According to ML-r2SCAN meta-GGA, Pd2PtAl (I4/mcm) has a shear modulus of elasticity of 59 GPa.
According to ML-r2SCAN meta-GGA, a neutral O vacancy in Sc2WO6 (P321) (O-rich) has a formation energy of 5.85 eV.